{"compound": "S6H6B2O4F2", "space_group": "P-1", "method": "ML-r2SCAN+rVV10", "m_h [m₀]": 2.7}
{"compound": "Ge5Te2S8", "space_group": "P-4", "method": "ML-r2SCAN, without spin-orbit coupling, averaged at 300 K, over all directions", "direction-averaged hole mass [m₀]": 2.3}
{"compound": "Rb2BaLa4Si2S12", "space_group": "Cmmm", "method": "ML-r2SCAN+rVV10", "m_h [m₀]": 1.8}
{"compound": "B10H12N2O3S", "space_group": "P-1", "method": "ML-r2SCAN+rVV10", "m_h [m₀]": 10}
{"compound": "FeAsP", "space_group": "P21/c", "method": "ML-r²SCAN", "m_h [m₀]": 2.1}
{"compound": "LiNd2OsO6", "space_group": "P21/c", "method": "ML-r²SCAN", "m_h [m₀]": 4}
{"compound": "C13H15BrF4N2", "space_group": "Cc", "method": "ML-r2SCAN+rVV10", "m_h [m₀]": 14}
{"compound": "P38H38O4", "space_group": "P4/m", "method": "ML-r2SCAN+rVV10", "m_h [m₀]": 5}
{"compound": "RbSb2Cl7", "space_group": "P-1", "method": "ML-r2SCAN+rVV10", "m_h [m₀]": 4}
{"compound": "GaIrCl6", "space_group": "C2", "method": "ML-r2SCAN+rVV10", "m_h [m₀]": 2.4}
{"compound": "ZnTiO3", "space_group": "R-3", "method": "ML-r2SCAN+rVV10, averaged at 300 K", "direction-averaged hole mass [m₀]": 2.2}
{"compound": "Sn4GeSi3", "space_group": "P-43m", "method": "ML-r²SCAN", "m_h [m₀]": 0.27}
{"compound": "KCF5", "space_group": "C2/m", "method": "ML-r2SCAN+rVV10", "m_h [m₀]": 15}
{"compound": "Ca3TeO6", "space_group": "R-3", "method": "ML-r²SCAN", "m_h [m₀]": 5}
{"compound": "C12H16ClN", "space_group": "Fmm2", "method": "ML-r2SCAN+rVV10", "m_h [m₀]": 8}
{"compound": "MgB13C2", "space_group": "Imma", "method": "ML-r2SCAN+rVV10", "m_h [m₀]": 1.0}